Estimated by a model fitted to DFT

estimated r²SCAN+rVV10 predicts that tetragonal TiGa3 (112)/tetragonal In (110) has a work of separation of 1.48 J/m².

estimated r²SCAN+rVV10 gives tetragonal Ni2B (110)/trigonal BiPO4 (0001) (remark: this method failed a lab check: work of separation) a work of separation of 1.59 J/m².

estimated r²SCAN+rVV10 predicts that cubic Cu (100)/tetragonal Th2N2Te (103) (remark: this method failed a lab check: work of separation) has a work of separation of 1.62 J/m².

estimated r²SCAN+rVV10 gives P6/mmm ScB2(0001) on P-3m1 Ac2O3(0001) (remark: this method failed a lab check: work of separation) a work of separation of 2.07 J/m².

estimated r²SCAN+rVV10 gives tetragonal InBi (102)/rhombohedral Fe2O3 (01-12) (remark: this method failed a lab check: work of separation) a work of separation of 0.67 J/m².

estimated r²SCAN+rVV10 predicts that trigonal Ni2In3 (01-11)/tetragonal PbBrF (001) (remark: this method failed a lab check: work of separation) has a work of separation of 0.34 J/m².

estimated r²SCAN+rVV10 gives Pd (001) on a V-ended V3Si (001) (A15 structure) substrate (remark: this method has passed no lab check, and failed one on pairs that react) a work of separation of 5.01 J/m².

estimated r²SCAN+rVV10 predicts that P6/mmm YCu5(10-10) on Fm-3m Pd(111) has a work of separation of 4.21 J/m².

estimated r²SCAN+rVV10 predicts that cubic HoMg (100)/rhombohedral MoS2 (0001) (remark: this method failed a lab check: work of separation) has a work of separation of 1.83 J/m².

estimated r²SCAN+rVV10 predicts that cubic Pb (110)/trigonal PtTe2 (0001) has a work of separation of 0.63 J/m².

estimated r²SCAN+rVV10 predicts that hexagonal Ti2AlN (0001)/cubic Sr3BiN (110) (remark: this method failed a lab check: work of separation) has a work of separation of 1.14 J/m².

estimated r²SCAN+rVV10 gives Fm-3m Co(100) on P4/nmm WO3(001) (remark: this method failed a lab check: work of separation) a work of separation of 1.17 J/m².

estimated r²SCAN+rVV10 predicts that tetragonal HfSiS (001)/monoclinic InTaO4 (010) (remark: this method failed a lab check: work of separation) has a work of separation of 1.31 J/m².

estimated r²SCAN+rVV10 predicts that rhombohedral NaInS2 (10-14)/cubic ZnSe (110) has a work of separation of 0.49 J/m².

estimated r²SCAN+rVV10 gives cubic CsPbF3 (100)/orthorhombic Ge2ON2 (110) a work of separation of 0.96 J/m².

estimated r²SCAN+rVV10 predicts that hexagonal MoP (10-10)/orthorhombic Ba2PdF6 (100) (remark: this method failed a lab check: work of separation) has a work of separation of 0.77 J/m².

estimated r²SCAN+rVV10 gives cubic Nb3Au (100)/orthorhombic BaI2 (100) (remark: this method failed a lab check: work of separation) a work of separation of 1 J/m².

estimated r²SCAN+rVV10 gives orthorhombic Y3Ge5 (010)/cubic HoHg (100) a work of separation of 2.36 J/m².

estimated r²SCAN+rVV10 predicts that RuAl (110) on a Nb2C (0001) (anti-CdI2 structure) substrate (remark: this method has passed no lab check, and failed one on pairs that react) has a work of separation of 5.04 J/m².

estimated r²SCAN+rVV10 predicts that cubic NdSb (100)/orthorhombic Y3Ge5 (001) has a work of separation of 1.03 J/m².

estimated r²SCAN+rVV10 gives hexagonal Tl (10-11)/rhombohedral TlBiTe2 (01-12) (remark: this method failed a lab check: work of separation) a work of separation of 0.63 J/m².

estimated r²SCAN+rVV10 predicts that I4/m Hf5Te4(110) on P6/mmm YB2(11-20) has a work of separation of 1.65 J/m².

estimated r²SCAN+rVV10 predicts that cubic GeTe (110)/hexagonal K3Sb (10-10) has a work of separation of 0.54 J/m².

estimated r²SCAN+rVV10 gives cubic Fe (100)/cubic TiIr3 (111) a work of separation of 4.61 J/m².